Estimates, from a fitted model

For each compound: ML-estimated average volume per atom [Å³]; ML-estimated melting point T_m [K]; ML-estimated α_L [10⁻⁶/K]
Mg2 Sb1 Te5 Yb1 30.1, 1188, 15.2
SrSiF6 12.12, 886, 20.8
Bi8 Sb2 Se3 Te14 32.4, 850, 16.2
P1 Zn2 18.10, 1072, 15.0
ZrNi0.96B0.04 16.33, 1510, 10.1
Bi1 O7 Pd1 Ti1 W1 12.65, 1341, 7.3
Ag1 As2 Ga3 O2 17.24, 1270, 11.0
C6 Cs1 Fe1 N3 O3 19.30, 742, 14.7
Ca2 Pd1 Y1 29.9, 1049, 19.4
Cs1 H6 K2 N3 14.72, 530, 26.9
Er1 H2 O9 Rb1 S2 [P21/c] 13.19, 880, 22.9
CsTa(VO4)2 17.02, 1470, 8.3
Bi1 F1 O3 Te1 15.28, 988, 16.1
Al1 C6 Cl4 F4 N1 Se2 19.46, 408, 27.6
Cu2SrP2 17.07, 1380, 16.7
SSiO4 12.85, 680, 20.3
GeC5H3O5 11.55, 511, 25.3
V10H8O5 8.02, 1574, 11.5
HfCu4.7Ag0.3 13.39, 1376, 13.1
Ge3 Mg1 Rb2 Se8 29.5, 870, 19.9
H3 Li1 Mg1 9.34, 857, 19.3
Rh3 Sc1 Si4 14.31, 1844, 9.7
Sn2CBi2O6 16.40, 1066, 12.8
HgH2C 13.37, 363, 28.6
PrSb3Os [Pbcm] 24.1, 1553, 11.1
F3 H6 O3 S1 Se2 Te3 15.29, 456, 26.4
TbTeI7 43.0, 697, 30.2
Na0.8Ag0.2Li3SiO4 [I41/a] 10.35, 1216, 17.6
CsYO2 18.43, 2031, 12.8
FeH5C3BrO5 11.55, 549, 19.8
As4 H1 O12 V1 12.36, 970, 11.6
B4 Be3 Na6 O12 10.61, 1383, 16.4